A fitted model's guesses for materials that may not exist (not simulated directly).

1. monoclinic ZnIr2Sr2 in C2/c: ML-r2SCAN lowest plasma frequency 1.80 eV
2. Ba8Ag2Pd3 in Cmmm: ML-r2SCAN lowest plasma frequency 1.89 eV